Estimates, from a fitted model

# ML-estimated heat of formation [eV/atom]; ML-estimated Vickers hardness [GPa]
AsGe2: -0.03 3.56
Rb2ErAgCl6: -2.13 0.73
TbBrO (P4/nmm): -3.27 2.77
Ge3H9N: 0.02 1.40
BaI2(H2O)2: -1.40 0.90
copper antimonide (Cu3Sb): -0.03 3.19
iron magnesium oxide (Fe0.79Mg0.21O): -1.82 6.1
TaTlGe3S9 (No. 188): -0.59 2.15
NbGe1.66Ag0.34: -0.34 5.5
SmOMo: -1.87 8.5
copper silver iodide (Cu0.49Ag0.51I): -0.33 0.53
BrCl3: -0.15 0.451
lutetium sulfide (Lu2S): -1.45 3.09
intermetallic Ga2Fe: -0.16 4.76
zirconium tin oxide (ZrSnO4): -2.90 10.1
potassium lithium praseodymium chloride (K2LiPrCl6): -2.43 0.72
ScSCl (Pnma): -2.30 2.20
Na2TiS3: -1.47 1.57
nickel vanadium antimonide (Ni2VSb): -0.28 4.09
scandium bromide (ScBr3): -1.99 0.93
Cs4HgBr6: -1.69 0.407
niobium carbide (NbC2): -0.34 31.7
Cs4CdBr6: -1.86 0.428
RbIO2 (No. 62): -1.07 1.33
SiMoO4: -2.51 15.2
yttrium copper oxide (Y4CuO7): -3.37 9.3
Rh50Au23: 0.11 1.26
cobalt hydride (CoH3): 0.09 5.0
Na3La(PO4)2: -2.90 4.20
gadolinium oxide (GdO2): -3.28 6.9
barium tantalum nitride (BaTaN2): -1.32 10.0
CaCu2TeO6: -1.60 6.8